ML estimates for real and hypothetical materials (not first-principles results)

With ML-r²SCAN, we obtain for InNb3Hf5C5Se (No. 157) (remark: without LO-TO splitting) a highest phonon wavenumber at q = 0 (without LO–TO splitting) of 629 cm⁻¹. With ML-r²SCAN+U, we obtain for InFeO3 (No. 33) (remark: without LO-TO splitting) a highest phonon wavenumber at q = 0 (without LO–TO splitting) of 693 cm⁻¹.